To the reader: each result here is what a machine-learned model estimates the named functional would give, not a calculation or measurement. Some random noise has been added.

For the neutral-pair binding energy of the first-neighbour pair formed by an extra B atom on the monolayer and an added W atom on top of the layer in monolayer WS2, ML-estimated HSE06 yields 2.8 eV.
For the 1NN complex of the Pt_i defect with Au at a site normally held by Cd in CdTe (F-43m), we find the ML-estimated HSE06 binding energy (separated minus paired, all defects neutral) to be 1.0 eV.
Method: ML-estimated HSE06; property: pair binding strength (energy by which the neutral pair lies below its separate neutral constituents); structure: the Ag-on-Ti substitution next to an empty Ti lattice site in TiO2 (P42/mnm); value: about -0.6 eV.
The ML-estimated HSE06 number for the complex binding energy (sum of the two neutral formation energies minus that of the neutral pair) of the defect formed when a vacancy on the P sublattice captures the Pd interstitial in GaP (F-43m) is 3.1 eV.
For the defect-pair binding energy (all species neutral, positive for attraction) for the first-neighbour pair formed by a single Zr interstitial and substitutional As on the O site in rhombohedral LaAlO3, the ML-estimated HSE06 value is 5.7 eV.
ML-estimated HSE06 puts the defect-defect binding energy for an extra W atom between lattice sites next to the Mn interstitial in zinc-blende BAs (remark: all defects neutral) at 1.2 eV.
The value we adopt for the ML-estimated HSE06 pair dissociation energy (energy needed to split the neutral pair into isolated neutral defects) of the nearest-neighbour pair of the Ni-on-Si substitution and Y substituting for Si in SiC (P63mc) is about 0.52 eV.
